BeLiBO3 in P-1, #2, vanadium-for-lithium substitution by ML-r²SCAN with HSE06 band edges (remark: further charges may be stable) => (+/0) charge transition level above the VBM 5.33 eV
AlGa3N4 in Cm, #8, iron-for-gallium substitution by ML-DD-RSH-CAM (remark: further charges may be stable) => (+/0) charge transition level above the VBM 0.29 eV
Pt7SnSe7SO24 in P-31m, #162, platinum self-interstitial by ML-r²SCAN+rVV10 with HSE06 band edges (remark: further charges may be stable) => (+/0) charge transition level above the VBM 1.31 eV
Zn3CdS4 in P-43m, #215, neodymium-for-zinc substitution by ML-HSE (remark: further charges may be stable; 4f levels left out) => (+/0) charge transition level above the VBM 2.91 eV
Te (tellurium) in R-3, #148, interstitial hydrogen by ML-HSE (remark: further charges may be stable) => (+/0) charge transition level above the VBM 0.63 eV
Cd2SiS4 in I-4, #82, fluorine-for-sulfur substitution by ML-HSE (remark: further charges may be stable) => (+/0) charge transition level above the VBM 2.66 eV
MoSe2 (molybdenum(IV) selenide) in P6_3/mmc, #194, fluorine-for-selenium substitution by ML-r²SCAN+rVV10 with HSE06 band edges (remark: further charges may be stable) => (+/0) charge transition level above the VBM 0.60 eV
TiZrCu2O6 in Fm-3m, #225, oxygen vacancy by ML-DD-RSH-CAM (remark: further charges may be stable) => (+/0) charge transition level above the VBM 3.23 eV